Ca10AlTi8NbSi10O50 in P-1 by ML-r2SCAN with spin–orbit coupling => conduction spin splitting coefficient α 0.0000 eV Å